Estimated by a model fitted to DFT

* hexagonal Ta2GaC (0001)/cubic CsPbF3 (110): surrogate r2SCAN+rVV10 (remark: this method failed a lab check: work of separation) work of separation (WoS) 1.44 J/m2
* cubic LaS (100)/hexagonal PtSb (10-10): surrogate r2SCAN+rVV10 work of separation (WoS) 1.48 J/m2
* hexagonal Ta3AlC2 (0001)/rhombohedral KLaTe2 (11-20): surrogate r2SCAN+rVV10 (remark: this method failed a lab check: work of separation) work of separation (WoS) 1.42 J/m2
* R-3m KLaTe2(01-12) on F-43m InP(111)A: surrogate r2SCAN+rVV10 work of separation (WoS) 0.83 J/m2
* Im-3m Nb(100) on P41212 SiO2(100): surrogate r2SCAN+rVV10 (remark: this method failed a lab check: work of separation) work of separation (WoS) 2.85 J/m2
* cubic CoGa (110)/rock-salt ThP (100): surrogate r2SCAN+rVV10 work of separation (WoS) 2.18 J/m2
* Pm-3m PrCd(110) on P21/m HfSe3(001): surrogate r2SCAN+rVV10 (remark: this method failed a lab check: work of separation) work of separation (WoS) 1.95 J/m2
* fcc Ni (111)/orthorhombic BaPd (111): surrogate r2SCAN+rVV10 work of separation (WoS) 2.32 J/m2
* I4/mcm W2B(101) on Im-3m Na(110): surrogate r2SCAN+rVV10 work of separation (WoS) 1.5 J/m2
* cubic CdS (110)/half-Heusler NbFeSb (100): surrogate r2SCAN+rVV10 work of separation (WoS) 1.52 J/m2
* rhombohedral Ni3C (01-12)/orthorhombic SrCaGe (100): surrogate r2SCAN+rVV10 (remark: this method failed a lab check: work of separation) work of separation (WoS) 2.26 J/m2
* tetragonal Zr3Si (100)/scheelite-type SrZnF4 (001): surrogate r2SCAN+rVV10 (remark: this method failed a lab check: work of separation) work of separation (WoS) 1.72 J/m2
* NiAl (110) on In2O3 (11−20) (corundum structure): surrogate r2SCAN+rVV10 (remark: this method failed a lab check: a work of adhesion's change between two substrates) interfacial cleavage energy 1.91 J/m2
* cubic HoTl (111)/fcc Al (111): surrogate r2SCAN+rVV10 work of separation (WoS) 1.88 J/m2
* tetragonal Ta5Si3 (101)/hexagonal SrAg5 (11-21): surrogate r2SCAN+rVV10 work of separation (WoS) 2.74 J/m2
* cubic AlP (110)/tetragonal BaCu2O2 (001): surrogate r2SCAN+rVV10 work of separation (WoS) 1.57 J/m2
* P63/mmc Mo2GaC(0001) on P63/mcm Nb5N6(10-10): surrogate r2SCAN+rVV10 work of separation (WoS) 4.52 J/m2
* CoAl (110) on WO3 (010) (monoclinic tungsten trioxide type): surrogate r2SCAN+rVV10 (remark: this method failed a lab check: a work of adhesion's change between two substrates) interfacial cleavage energy 1.03 J/m2
* chalcopyrite AgGaTe2 (110)/rhombohedral RbYS2 (10-14): surrogate r2SCAN+rVV10 work of separation (WoS) 0.43 J/m2
* TiSi2 (010) [Cmcm]/cubic Nb3Ge (100): surrogate r2SCAN+rVV10 work of separation (WoS) 4.14 J/m2
* C2/c YNbO4(010) on R-3c TeO3(01-12): surrogate r2SCAN+rVV10 work of separation (WoS) 0.96 J/m2
* Cd(0001) on O-ended PdCoO2(0001) (delafossite structure): surrogate r2SCAN+rVV10 (remark: this method has passed no lab check, and failed one on pairs that react) interfacial cleavage energy 2.5 J/m2
* MAX-phase Ti2GaN (0001)/cubic BeSe (110): surrogate r2SCAN+rVV10 (remark: this method failed a lab check: work of separation) work of separation (WoS) 2.36 J/m2
* rhombohedral RbTbSe2 (0001)/hexagonal BN (0001): surrogate r2SCAN+rVV10 work of separation (WoS) 0.2 J/m2
* Al (111) on ZnTiO3 (10−14) (ilmenite type): surrogate r2SCAN+rVV10 (remark: this method failed a lab check: a work of adhesion's change between two substrates) interfacial cleavage energy 1.27 J/m2
* cubic HfRu (100)/tetragonal CuInSe2 (110): surrogate r2SCAN+rVV10 (remark: this method failed a lab check: work of separation) work of separation (WoS) 2.56 J/m2
* AlB2-type YSi2 (10-11)/hexagonal LaCu2 (0001): surrogate r2SCAN+rVV10 work of separation (WoS) 2.41 J/m2
* tetragonal MnF2 (110)/trigonal MgAl2C2 (10-11): surrogate r2SCAN+rVV10 work of separation (WoS) 0.97 J/m2
* cubic Fe4N (100)/cubic ZnS (100): surrogate r2SCAN+rVV10 (remark: this method failed a lab check: work of separation) work of separation (WoS) 2.68 J/m2
* Pm-3n Nb3Sn(110) on I4/mcm Fe2B(001): surrogate r2SCAN+rVV10 work of separation (WoS) 4.61 J/m2
* rock-salt HgPo (100)/post-perovskite CaPtO3 (011): surrogate r2SCAN+rVV10 (remark: this method failed a lab check: work of separation) work of separation (WoS) 1.45 J/m2
* orthorhombic TiSi (001)/cubic HoTl (110): surrogate r2SCAN+rVV10 work of separation (WoS) 2.3 J/m2